Estimates, from a fitted model

compound | ML-estimated stiffness coefficient C12 [gigapascals]
MnPd₈ = 140
Ru0.74Ir0.26 = 200
Ag0.9Au0.1 (Fm-3m) = 90
CsF₃Tl₂ = 16
Co₀.₉₈Mg₀.₀₀₈₅Ni₀.₀₀₁₅Ca₀.₀₁CO₃ = 110
Mg₀.₉₉Mn₀.₀₁O₂H₂ = 43
K5Rb3Sn4Cl16 = 9
KYb₁.₅Fe₁.₅F₁₀ = 29
Co(ClO4)2 = 19
Mn₀.₂₃Rh₀.₇₇ = 170
CaCoSn = 21
Ho1.99Ni0.01O3 = 110
O₃Sn₅.₄Te₁.₆ = 30
CoBr3 = 11
Hf3P2O11 = 80
Fe₀.₉₉Co₀.₀₁ = 130
Ag₃Ba = 38